Surrogate-model predictions

Calculations on a complex of a Li interstitial and an extra, interstitial Na atom in monoclinic HfO2 with estimated HSE06 (remark: shallow levels aren't counted) yield a +2/0 level relative to the VBM of 5.06 eV.